Approximate values from a learned model for possibly hypothetical materials

KSrYHfAu4 (P4/nmm, tetragonal), Y_Au–Au_Y double antisite, charge: 0; ML-r2SCAN; antisite pair formation energy (nearby sites) 2.14 eV
Al2TcMoI8Br7 (P1, triclinic); ML-r2SCAN+rVV10; mh 5.5 mₑ